crystal; space group; method; remark; result
P42/mnm CrO2(110)/C2/m AlNbO4(110) interface; -; ML-r2SCAN+rVV10; this method failed a lab check; W_sep 1.23 J/m^2
Ag4ScZn3(110) surface; P4/mmm; ML-r2SCAN; -; workfunction 4.23 eV